Properties predicted by machine learning for real and hypothetical materials

We ran ML-r2SCAN on a (100)-oriented surface of monoclinic bismuth antimonate (P2₁/c, no. 14) and found that its IP is 5.98 eV.
When a (111̄)-oriented surface of triclinic Cu₂CdP₈ (P1, no. 1) is calculated with ML-r2SCAN+rVV10, the IP is 4.94 eV.
When a (101)-oriented surface of monoclinic Ba₃AgSeO₆F (P2₁/m, no. 11) is calculated with ML-r2SCAN, the IP is 3.96 eV.
When a (001)-oriented surface of tetragonal Sr₃Zr₂O₇ (I4/mmm, no. 139) is calculated with ML-r2SCAN+rVV10, the IP is 4.52 eV.
When a (100)-oriented surface of monoclinic stannous sulfide (P2₁/m, no. 11) is calculated with ML-r2SCAN, the IP is 4.58 eV.
When the (001) surface of CuIn2O4 (Imma) is calculated with ML-r2SCAN+U, the IP is 6.66 eV.
We ran ML-r2SCAN on the (11-1) surface of FrKPuCl6 (P1) and found that its IP is 6.75 eV.
When a (101̄0)-oriented surface of trigonal divanadium pentoxide (P321, no. 150) is calculated with ML-r2SCAN+rVV10, the IP is 8.92 eV.
We ran ML-r2SCAN+rVV10 on the (100) surface of Y2GeSe4 (Fd-3m) and found that its IP is 4.90 eV.
We ran ML-r2SCAN on a (011)-oriented surface of monoclinic trinickel bis(orthophosphate) (P2₁/c, no. 14) and found that its IP is 7.08 eV.
When a (120)-oriented surface of tetragonal Zn₅TeS₄ (I4̄, no. 82) is calculated with ML-r2SCAN+rVV10, the IP is 6.06 eV.
We ran ML-r2SCAN on the (001) surface of NpO3 (I4/mcm) and found that its IP is 7.10 eV.
When the (010) surface of CsNa2AlO3 (P2/m) is calculated with ML-r2SCAN, the IP is 2.74 eV.
When a (201)-oriented surface of monoclinic BiYSiO₅ (C2/m, no. 12) is calculated with ML-r2SCAN, the IP is 6.10 eV.
We ran ML-r2SCAN on a (100)-oriented surface of tetragonal Fe₃GaN₄ (P4̄m2, no. 115) and found that its IP is 4.58 eV.
We ran ML-r2SCAN on a (110)-oriented surface of tetragonal La₂MgHfS₆ (P4/n, no. 85) and found that its IP is 5.66 eV.
We ran ML-r2SCAN+U+rVV10 on a (101)-oriented surface of triclinic Bi₆Li₅O₁₂ (P1̄, no. 2) and found that its IP is 4.83 eV.
When a (101̄)-oriented surface of monoclinic magnesium chloride bromide (C2/m, no. 12) is calculated with ML-r2SCAN+U, the IP is 7.65 eV.
When a (100)-oriented surface of monoclinic lithium iron(III) diphosphate (P2₁, no. 4) is calculated with ML-r2SCAN+U, the IP is 7.56 eV.
We ran ML-r2SCAN on a (111̄)-oriented surface of monoclinic BaCr₂O₆ (C2/m, no. 12) and found that its IP is 5.80 eV.
When a (101̄10)-oriented surface of rhombohedral KCeSe₂ (R3̄m, no. 166) is calculated with ML-r2SCAN, the IP is 3.21 eV.
When a (001)-oriented surface of triclinic Be₁₅Fe₂Sb₂S₂₀ (P1̄, no. 2) is calculated with ML-r2SCAN+rVV10, the IP is 4.65 eV.
We ran ML-r2SCAN+U on a (011)-oriented surface of orthorhombic digallium trisulfide (Cmcm, no. 63) and found that its IP is 6.68 eV.
When a (111)-oriented surface of tetragonal Mn₁₆TlP₃O₃₃ (P4₂/m, no. 84) is calculated with ML-r2SCAN+U+rVV10, the IP is 6.11 eV.